Estimated by a model fitted to DFT

crystal, space group, system, method, remark, result
hexagonal BN, -, F substituting for N paired with Re at a site normally held by B at nearest-neighbour distance, ML-estimated HSE06, shallow levels aren't counted, ε(-1/-2) referenced to the valence band edge 5.2 eV
β-Ga2O3, C2/m, Ag_Ga-Sb_Ga complex, ML-HSE06, shallow levels aren't counted, transition level above valence band (+1/0) 1.27 eV
diamond cubic Si, Fd-3m, Zn-on-Si substitution and interstitial Fe on neighbouring sites, ML-estimated HSE06, shallow levels aren't counted, ε(+1/0) referenced to the valence band edge 0.15 eV
"Hf0.5Zr0.5O2 in hafnia's polar orthorhombic form, with Hf and Zr in alternate (001) planes", -, Cd at a site normally held by Hf and one Re atom in place of a host Zr atom on neighbouring sites, ML-estimated HSE06, shallow levels aren't counted, thermodynamic -1/-2 level above the valence band 3.95 eV
monoclinic HfO2, P21/c, "Mo replacing a Hf atom paired with an extra, interstitial F atom", ML-estimated HSE06, shallow levels aren't counted, -1/-2 level relative to the VBM 4.7 eV
theta-Al2O3, -, Li on Al's site next to N on O's site, surrogate HSE06, shallow levels aren't counted, "-1/-2 level, VBM-referenced 2.89 eV"
hexagonal La2O3, P-3m1, Cd on La's site next to Te on O's site, surrogate HSE06, shallow levels aren't counted, thermodynamic charge transition level (+1/-1) from the valence band 2.08 eV
4H-SiC, P63mc, B_C-Y_C complex, estimated HSE06, shallow levels aren't counted, +2/+1 charge-state transition energy above the VBM 0.71 eV
anatase TiO2, -, Mg_Ti-Zn_Ti complex, ML-predicted HSE06, shallow levels aren't counted, "0/-2 level, VBM-referenced 1.29 eV"
monoclinic ZrO2, -, Ag on Zr's site next to Sr on Zr's site, ML-HSE06, shallow levels aren't counted, E(-2/-3) − E_VBM 1.66 eV
bixbyite In2O3, Ia-3, Be_In-H_i complex, surrogate HSE06, shallow levels aren't counted, energy of the +1/0 transition above the valence band top 0.69 eV